Estimated by a model fitted to DFT

Crystal	Symmetry	System	Functional	Remark	Result
TiO2	P4_2/mnm	Re_i diffusion, rutile, +1 charge state	surrogate DFT-r2SCAN	-	migration barrier 2.19 eV
diamond (C)	-	(Bi_C–F_C) defect complex	ML-estimated DFT-HSE06	shallow levels aren't counted	(+/0) CTL above the VBM 1.69 eV
beta-Ga2O3	C2/m	(N_O–P_Ga) defect complex	estimated DFT-HSE06	-	binding energy for Fermi level at the host's own trapped hole's level (positive means attraction) -1.81 eV
ferroelectric orthorhombic HfO2	-	(W_Hf–Li_i) defect complex	ML-estimated DFT-HSE06	-	binding energy for W_Hf[0] + Li_i[+] → (W_Hf-Li_i)[+] (positive means attraction) 0.22 eV
wurtzite GaN	-	(Li_Ga–Fe_i) defect complex	ML-estimated DFT-HSE06	-	binding energy for Li_Ga[2-] + Fe_i[+] → (Li_Ga-Fe_i)[-] (positive means attraction) 1.98 eV
α-quartz SiO2	-	(Li_i–O_i) defect complex	ML-predicted DFT-HSE06	-	binding energy for Fermi energy at the valence band edge (positive means attraction) -0.88 eV
wurtzite AlN	-	(Fe_Al–Sc_Al) defect complex	ML-estimated DFT-HSE06	-	binding energy for neutral defects (positive means attraction) 0.05 eV
Ge	Fd-3m	Ga migration by the vacancy mechanism, diamond-cubic, on Ge's site, paired with a vacancy of Ge, charge 0	surrogate DFT-HSE06	-	migration barrier 1.12 eV
rock-salt MgO	-	(Fe_Mg–Zn_Mg) defect complex	ML-estimated DFT-HSE06	-	binding energy for neutral defects (positive means attraction) 0.16 eV
antiferrodistortive TiSrO3	-	(Hf_Sr–Mg_Sr) defect complex	surrogate DFT-HSE06	-	binding energy for Hf_Sr[2+] + Mg_Sr[0] → (Hf_Sr-Mg_Sr)[2+] (positive means attraction) 0.05 eV
SnO2	P4_2/mnm	vacancy-assisted diffusion of substitutional Ge on Sn sites, rutile, -4 charge state	ML-predicted DFT-r2SCAN	-	migration barrier 2.41 eV
NiSi2	Fm-3m	vacancy-assisted diffusion of substitutional S on Ni sites, fluorite-type	ML-estimated DFT-r2SCAN	-	migration barrier 2.77 eV
ZnTe	F-43m	Bi migration by the interstitial mechanism, zinc-blende, charge +3	ML-estimated DFT-HSE06	-	migration barrier 1.28 eV
HfZrO4	Pc	N migration by the interstitial mechanism, ordered ferroelectric, charge -1	ML-DFT-HSE06	-	migration barrier 1.04 eV
rhombohedral AlLaO3	R-3c	(Ti_Al–Y_Al) defect complex	ML-estimated DFT-HSE06	-	binding energy for Ti_Al[+] + Y_Al[0] → (Ti_Al-Y_Al)[+] (positive means attraction) 0.09 eV
ceria (CeO2)	Fm-3m	(In_Ce–C_i) defect complex	ML-DFT-HSE06	-	binding energy for neutral defects (positive means attraction) 3.06 eV
GeO2	P3_121	S_i diffusion, α-quartz, -2 charge state	ML-estimated DFT-r2SCAN	-	migration barrier 0.54 eV
ZnO	P6_3mc	vacancy-assisted diffusion of substitutional Ti on Zn sites, wurtzite, -2 charge state	ML-predicted DFT-HSE06	-	migration barrier 1.42 eV
β-Si3N4	P63/m	Al on Si's site next to Y on Si's site	ML-DFT-HSE06	-	binding energy for Fermi energy at mid-gap (positive means attraction) -0.72 eV
sphalerite-type CdTe	-	(Cl_Te–Cu_i) defect complex	ML-DFT-HSE06	-	binding energy for neutral defects (positive means attraction) 0.14 eV
diamond cubic Si	Fd-3m	(Ge_Si–Mn_i) defect complex	estimated DFT-HSE06	-	binding energy for Ge_Si[0] + Mn_i[+] → (Ge_Si-Mn_i)[+] (positive means attraction) 0.05 eV
zinc-blende GaAs	F-43m	Si on Ga's site next to interstitial vanadium (V, which isn't a vacancy)	estimated DFT-HSE06	shallow levels aren't counted	(2+/+) CTL above the VBM 0.76 eV
WSe2	P6_3/mmc	Cu_i diffusion, bulk 2H, +1 charge state	estimated DFT-HSE06	-	migration barrier 0.56 eV
CaF2	Fm-3m	C on Ca's site next to Cl on F's site	estimated DFT-HSE06	shallow levels aren't counted	(3-/4-) CTL above the VBM 8.27 eV
α-Al2O3	R-3c	Ca on Al's site next to Ni on Al's site	ML-DFT-HSE06	-	binding energy for Ca_Al[-] + Ni_Al[3-] → (Ca_Al-Ni_Al)[4-] (positive means attraction) -0.81 eV
Ru	P6_3/mmc	vacancy-assisted diffusion of substitutional B on Ru sites, hcp	ML-estimated DFT-r2SCAN	-	migration barrier 1.56 eV
bromellite (BeO)	-	(Ti_Be–H_i) defect complex	surrogate DFT-HSE06	-	binding energy for Ti_Be[2+] + H_i[+] → (Ti_Be-H_i)[3+] (positive means attraction) -1.6 eV
c-In2O3	-	(Lu_In–W_In) defect complex	surrogate DFT-HSE06	-	binding energy for neutral defects (positive means attraction) 0.1 eV
zinc-blende InP	F-43m	As on P's site next to a vacancy of P	ML-estimated DFT-HSE06	-	binding energy for As_P[0] + V_P[3+] → (As_P-V_P)[3+] (positive means attraction) 0.05 eV
HfSiO4	I4_1/amd	Mo_i diffusion, zircon-type, +3 charge state	ML-DFT-r2SCAN	-	migration barrier 1.06 eV
cubic Y2O3	Ia-3	(Al_Y–Sr_Y) defect complex	estimated DFT-HSE06	shallow levels aren't counted	(-/2-) CTL above the VBM 5.64 eV
ZrSiO4	I41/amd	C on O's site next to P on Si's site	surrogate DFT-HSE06	shallow levels aren't counted	(+/0) CTL above the VBM 2.97 eV